## Pb2FeTaO6 (space group P-1)
ML-r2SCAN+U results
remark: without LO-TO splitting
highest-frequency Γ mode without LO–TO splitting: 796 1/cm

## CaW2O6 (space group Pmn21), (010) surface
ML-RPBE results
energy of oxygen adsorption with the revised Perdew–Burke–Ernzerhof (RPBE) functional: -1.00 eV

## Rh3Si4Y2Zn (space group P-4m2)
ML-r2SCAN results
bare plasma frequency ω_pl: 4.58 eV

## GeNb2O12SrTh2 (space group C2/c)
ML-r2SCAN results
compression modulus: 131 GPa

## As3Cd2PSi2 (space group C2)
ML-HSE06 results
electronic dielectric constant: 10.1

## BeMn2Si3 (space group P4mm), silicon monovacancy
ML-r2SCAN with HSE06 band edges results
remark: further charges may be stable
trap level E_t − E_v (0/-): 0.35 eV

## a-Zn0.69Sn0.21Ga0.1O1.26
ML-r2SCAN results
remark: a learned potential made the glass
static relative permittivity: 13.6

## Ag6In9Te10 (space group P-4m2), (112) face
ML-RPBE results
energy of hydrogen adsorption with the revised Perdew–Burke–Ernzerhof (RPBE) functional: 0.13 eV

## Mo host with Ni solute at T = 750 K
ML-r2SCAN results
grain-boundary segregation free energy ΔG_seg: -1.20 eV

## amorphous As52Se23Ag25
ML-r2SCAN results
remark: a learned potential made the glass
static relative permittivity: 23.1

## 1L MoSe2/RuO2 (110)
ML-r2SCAN+rVV10 results
work of separation without relaxation: 0.42 J/m²

## H7C7IO (space group Pca2_1)
ML-HSE06 results
static ε_r: 3.89

## CdMgO6Ti2 (space group R3)
ML-r2SCAN results
remark: without LO-TO splitting
highest-frequency Γ mode without LO–TO splitting: 723 1/cm

## K2SrPbO4 (space group Pmn21)
ML-r2SCAN results
electronic dielectric constant: 3.28

## Ge0.6875Si0.3125–Si0.21875Ge0.65625Sn0.125 heterointerface, strained to Si0.625Ge0.375 (001)
ML-HSE06 with spin–orbit coupling results
remark: this method failed a lab check
conduction band offset ΔE_c (positive if lower in Si0.3125Ge0.6875): -0.04 eV

## Mg5PdSe8SnTe (space group P-1)
ML-HSE06 results
estimated E_gap: 0.67 eV